ML-r2SCAN gives Ta$_{2}$Nb$_{3}$GaRh (P2/m, #10) a ρλ along the worst axis of 18.4 ×10⁻¹⁶ Ω m².
ML-r2SCAN gives SrPdZnGe$_{2}$ (I$\bar{4}$m2, #119) a ρλ along the worst axis of 16.6 ×10⁻¹⁶ Ω m².